# Learned estimates of DFT results for possibly hypothetical materials (not simulated directly)

Calculations on Ga2 Hf1 Ni1 Rh1 in P4/nmm with ML-r²SCAN yield an interband contribution to ε_2 at 2 eV of 19.
Calculations on Hf5 Pt6 Y1 in Immm with ML-r²SCAN yield an interband contribution to ε_2 at 2 eV of 14.
Calculations on As1 Au1 Ba1 in Pnna with ML-r²SCAN+rVV10 yield an interband contribution to ε_2 at 2 eV of 13.
Calculations on Bi2 In1 Sn1 in Fm3̄m with ML-r²SCAN+rVV10 yield an interband contribution to ε_2 at 2 eV of 26.
Calculations on MnMo3Ga2C2 in I-4m2 with ML-r²SCAN yield an interband contribution to ε_2 at 2 eV of 22.
With ML-r²SCAN, we obtain for Mg10 Zr7 in Cmce an interband contribution to ε_2 at 2 eV of 21.
Calculations on CoScPd in Pnma with ML-r²SCAN yield an interband contribution to ε_2 at 2 eV of 23.
With ML-r²SCAN, we obtain for Ba5AuZn4 in P4/mmm an interband contribution to ε_2 at 2 eV of 11.
Calculations on Ca1 La1 S4 Y2 in P2₁ with ML-r²SCAN yield an interband contribution to ε_2 at 2 eV of 1.8.
Calculations on Ag7ZnAl4 in C2/m with ML-r²SCAN yield an interband contribution to ε_2 at 2 eV of 19.
With ML-r²SCAN, we obtain for Mg4Sc12IrW in Pmm2 an interband contribution to ε_2 at 2 eV of 16.
Calculations on As1 Bi2 Sc4 Se1 in P2/m with ML-r²SCAN yield an interband contribution to ε_2 at 2 eV of 12.
With ML-r²SCAN, we obtain for LaRhIn2Al2 in Pmma an interband contribution to ε_2 at 2 eV of 29.
With ML-r²SCAN+rVV10, we obtain for Bi6 Ca5 P3 Sr6 in Cmcm an interband contribution to ε_2 at 2 eV of 5.5.
With ML-r²SCAN, we obtain for Co1 Ir1 N2 Sr2 in Pmmm an interband contribution to ε_2 at 2 eV of 7.
Calculations on Pb2 S9 Zn4 in P3m1 with ML-r²SCAN yield an interband contribution to ε_2 at 2 eV of 2.6.